{"formula": "In2Zn", "sg": "P63/m", "xc": "ML-r²SCAN", "heat of formation [eV atom⁻¹]": 0.06}
{"formula": "71ZrO₂-29PbO glass (mol%)", "xc": "ML-r2SCAN+rVV10", "remark": "a learned potential made the glass", "density (d) [g/cm^3]": 6.30}
{"formula": "Ba4Mn5Mo3O18", "sg": "P63mc", "xc": "ML-r2SCAN+U", "effective mass of electrons [mₑ]": 9.1}
{"formula": "gallium mononitride", "sg": "Fm-3m", "case": "(100)-oriented surface", "xc": "ML-RPBE", "RPBE-calculated nitrogen adsorption energy ΔE_N* [eV]": 2.19}
{"formula": "KLa₃GeTe₃", "sg": "I4₁32", "case": "K vacancy defect, under the most favorable growth conditions for the defect", "xc": "ML-r2SCAN with HSE06 band edges", "remark": "further charges may be stable", "midgap formation energy [eV]": 0.80}
{"formula": "RaAs₄O₁₁", "sg": "P2/c", "xc": "ML-HSE", "estimated E_gap [eV]": 4.12}
{"formula": "BaAl₂Zn₃Cu₆", "sg": "Cmcm", "xc": "ML-r²SCAN", "estimated E_gap [eV]": 0.00}
{"formula": "Sb/AlGaN₂ (10-10) contact", "xc": "ML-r²SCAN", "interfacial energy [J/m^2]": 1.69}
{"formula": "strontium metaniobate", "sg": "P2₁/c", "xc": "ML-r2SCAN+U+rVV10", "estimated E_gap [eV]": 3.57}
{"formula": "Hf₄Zr₃Ti₆FeS₁₁", "sg": "Cmmm", "case": "(010)-oriented surface", "xc": "ML-RPBE", "RPBE-calculated oxygen adsorption energy ΔE_O* [eV]": -1.25}
{"formula": "LuBi₃Ta₁₂O₃₆", "sg": "Cm", "xc": "ML-HSE", "estimated E_gap [eV]": 4.52}
{"formula": "Cr₄GeS₈", "sg": "Cmcm", "case": "P substituting for S", "xc": "an ML model of the study of a defect (r2SCAN, against HSE06's band edges)", "remark": "further charges may be stable", "energy of formation of the defect with the Fermi energy at the gap centre, in the growth limit that favours it [eV]": 1.53}
{"formula": "Ag₂SiC₂₃N(PF₆)F₆", "sg": "P1", "xc": "ML-r2SCAN+rVV10", "G [GPa]": 49}
{"formula": "MgZrCu3Ge", "sg": "P42/mmc", "xc": "ML-r²SCAN", "heat of formation [eV atom⁻¹]": -0.21}
{"formula": "interface of β-Al₁.₂₅In₀.₅Ga₀.₂₅O₃ with β-Al₀.₇₅Ga₁.₂₅O₃, (010) orientation, at the in-plane lattice constant of β-Al₁.₅In₀.₅O₃", "xc": "an ML model of a dielectric-dependent hybrid + spin-orbit coupling", "remark": "this method failed a lab check", "band offset CBM(β-Al₀.₇₅Ga₁.₂₅O₃) − CBM(β-Al₁.₂₅In₀.₅Ga₀.₂₅O₃) [eV]": 0.40}
{"formula": "KTbPd6Se8", "sg": "Pm-3", "case": "neutral Se vacancy, Se-rich", "xc": "ML-r²SCAN", "formation energy [eV]": 2.52}